ML-r²SCAN+rVV10 with HSE06 band edges predicts that the Pmmn RuB2(110)/Pnma PbBr2(001) interface (remark: this method failed a lab check) has an electron barrier of 1.04 eV.

ML-r²SCAN+rVV10 gives a-Ti–Si–Hf–O (24.7 at.% Ti, 6.3 at.% Si, 2.3 at.% Hf and 66.7 at.% O) (remark: a learned potential made the glass) a Young's modulus of 109 GPa.

an ML model of the study of adsorption in HSE06+D4 (starting from r²SCAN's structures) gives Cu7ZnAl4 (1 1 1) [P-1] an adsorption energy of H by HSE06+D4 of -0.25 eV.

ML-r²SCAN predicts that Zr3Al [Immm] has a formation energy of -0.25 eV/atom.

ML-r²SCAN predicts that La4Y2Al10InNi3 [P21/m] (remark: without LO-TO splitting) has a highest zone-center phonon of 346 cm-1.

an ML model of a dielectric-dependent hybrid+SOC predicts that the interface of Ca0.5Pb0.5SnO3 with SrTiO3 grown on NaTa0.75Sb0.25O3(001) (remark: this method failed a lab check) has a hole barrier from the first layer into the second of 0.68 eV.

ML-HSE gives Fe3Co2Cu3 [Immm] a predicted band gap of 0.00 eV.

ML-r²SCAN with HSE06 band edges gives an iron-for-aluminum substitution in Al2Se3 [Cc] (at the allowed chemical potentials that minimize its formation energy) (remark: further charges may be stable) a formation energy with Fermi level in mid gap of 0.12 eV.

ML-HSE06, on the structure from r²SCAN+U predicts that CoSnAsO6 [P42nm] has an electronic permittivity of 4.82.

ML-r²SCAN gives ScIn3 on CdZnTe2(110) an interface energy of 0.17 J/m².

an ML model of a dielectric-dependent hybrid+SOC predicts that the interface of PbHf0.75Sn0.25O3 with LaSc0.5Lu0.5O3 grown on La0.5Y0.5LuO3(001) (remark: this method failed a lab check) has a hole barrier from the first layer into the second of 0.33 eV.

ML-HSE06+SOC gives MgS/AlAs0.25P0.75 on GaAs(110) (remark: this method failed a lab check) a hole barrier from the first layer into the second of -2.03 eV.

ML-r²SCAN+rVV10 gives I4/mmm WSi2(101) on P-43m Cu3TaS4(110) (remark: this method failed a lab check) a work of separation of 1.18 J/m².

ML-r²SCAN, quasi-harmonic to first order predicts that Ti4VAsO13 [I4/mmm] has a mean linear thermal expansion at 300 K by r2SCAN of 6.0 10⁻⁶/K.

ML-HSE06+SOC predicts that the interface of GaAs with SiGe (Ge fraction 0.59375) grown on Si(110) (remark: this method failed a lab check) has a hole barrier from the first layer into the second of -0.12 eV.

ML-r²SCAN predicts that the a-SiO2/a-HfO2 interface with Be–B oxide interlayer (cation ratio 75:25) (remark: a learned potential made the glass; this method failed a lab check; the HfO2 is largely crystalline) has a threshold shift of 0.077 V.

ML-r²SCAN predicts that weberite Mn2Sb2O7 has a predicted band gap of 0.44 eV.

ML-HSE gives ordered Ba0.5Sr1.5Sn [Cmc21] a predicted band gap of 0.42 eV.

ML-r²SCAN+rVV10 gives Na7Al2In2GaS11 (1 -3 2) [P1] an ionization potential of 5.15 eV.

ML-r²SCAN+rVV10 predicts that Al(111) deposited on Fe2P-type Pd2Si(11−21) (remark: this method failed a lab check) has a work of separation of 2.58 J/m².

ML-HSE gives Ga2Ge2O7 [P42/m] a static dielectric constant of 10.2.

ML-r²SCAN predicts that SrCaSBr2 [P4mm] has a predicted band gap of 3.89 eV.

an ML model of a learned potential predicts that a-Si–Al–O–N (29 at.% Si, 9.7 at.% Al, 38.6 at.% O and 22.7 at.% N) has a density of 2.69 g/cm³.

ML-r²SCAN predicts that Ca2Cu2TeSeF2 [P4mm] has a static dielectric constant of 14.1.

ML-r²SCAN+rVV10 gives Sb2GeS4 [P21/m] (remark: without LO-TO splitting) a highest zone-center phonon of 362 cm-1.

ML-r²SCAN+U gives Rb2CeAlO4 [I-4] a hole mass of 32.2 m_e.

ML-r²SCAN+rVV10 gives NiAl(110) deposited on lithium niobate-type LiTaO3(11−20) (remark: this method failed a lab check) a work of separation of 1.28 J/m².

ML-r²SCAN gives the Cu–Tm exchange defect in CuTmSb2 [I-42d] (charge: 0) an energy to exchange two nearby atoms of 2.35 eV.

ML-r²SCAN predicts that Ba3Ga9Pt [R-3m] has a shear modulus of 26.0 GPa.

an ML model of a dielectric-dependent hybrid+SOC predicts that La0.5Y0.5Al0.5Ga0.5O3/SrHf0.75Sn0.25O3 on La0.5Y0.5ScO3(001) (remark: this method failed a lab check) has a hole barrier from the first layer into the second of 0.51 eV.

ML-r²SCAN gives Ru2AlGe [Pmma] a plasma frequency of 6.18 eV.

ML-r²SCAN with HSE06's shift gives a-AsSbSe (atomic ratio As:Sb:Se = 46:15:39) (remark: a learned potential made the glass; this method failed a lab check) a predicted Tauc gap of 1.11 eV.